Throughout this document, values are a machine-learned model's estimates of what the named functional would produce, not calculations or measurements. Some random noise has been added.

Result for the Ta(110)/Co2Si-type Ni₂Si(100) interface with Mn at a dose of 3.9e14 cm^-2 (remark: not checked against measurements), ML-estimated DFT (r2SCAN) level, relaxed work of adhesion: 4.0 J m-2.
Applied to Al(111) deposited over Cl at 6.7 atoms per nm² on HfO₂(101) (tetragonal zirconia type) (remark: not checked against measurements), ML-estimated DFT (r2SCAN) gives the relaxed work of separation as 0.6 J m-2.
When the interface between Au(111) and rock salt-type HfN(110) containing 6.9 atoms of B per square nanometre (remark: this method has passed no lab check, and failed one on pairs that react) is treated with ML-estimated r²SCAN+rVV10, the relaxed work of adhesion is 2.71 J m-2.
The ML-estimated r²SCAN+rVV10 prediction for the work of separation of the Pd(001)-on-rutile-type RuO₂(100) interface carrying Cl at a coverage of 0.36 ML (remark: this method has passed no lab check, and failed one on pairs that react) is 0.9 J m-2.
The table lists the ML-estimated r²SCAN+rVV10 relaxed work of adhesion for the Pd(001)/rutile-type SnO₂(110) junction incorporating 3.5 B atoms per square nanometre (remark: this method failed a lab check: a work of adhesion's change between two substrates) as 1.9 J m-2.
We consider Ag(111)/K2NiF4-type Sr₂TiO₄(001) with a sheet density of 1.0e15 Si atoms per cm² between film and substrate (remark: this method failed a lab check: a work of adhesion's change between two substrates), for which the ML-estimated r²SCAN+rVV10 interfacial work of separation is 1.10 J m-2.
ML-estimated r²SCAN+rVV10 puts the relaxed work of separation for Cu(111) in contact with rutile-type MgF₂(110) across an interface containing Ti at an areal density of 3.4 nm^-2 (remark: this method failed a lab check: a work of adhesion's change between two substrates) at about 1.0 J m-2.
